Approximate values from a learned model for known or invented materials

We ran ML-r2SCAN on Mg2CuIn3 (space group Cmcm) and found that its lowest plasma frequency is 5.56 eV.
When manganese uranate (space group Imma) is calculated with ML-r²SCAN+U, the Young's modulus is 133 GPa.
We ran ML-r2SCAN on USn4B4 (space group P42/nmc) and found that its size of the spin polarisation at Fermi level is 0.8 %.
When Sr4O3 (space group P-43m) is calculated with ML-r²SCAN+rVV10, the Debye temperature of the mean phonon frequency is 385 K.